Surrogate-model predictions

When a spinel ZnAl<sub>2</sub>S<sub>4</sub>(100)/rock-salt NaH(100) stack is calculated with ML-r2SCAN+rVV10, the work of separation per unit area is 0.27 J/m2.
When a Ca(111)/TaSi<sub>2</sub>(10−11) stack is calculated with ML-r2SCAN+rVV10 (remark: this method has passed no lab check, and failed one on pairs that react), the interface separation energy is 2.12 J/m2.
When an orthorhombic Ag<sub>3</sub>Sn(001)/rhombohedral Ca<sub>2</sub>PI(10-14) stack is calculated with ML-r2SCAN+rVV10 (remark: this method failed a lab check: work of separation), the work of separation per unit area is 0.73 J/m2.
When I41/a CaWO4(112) on Ibam Ba2ZnSb2(010) is calculated with ML-r2SCAN+rVV10, the work of separation per unit area is 0.75 J/m2.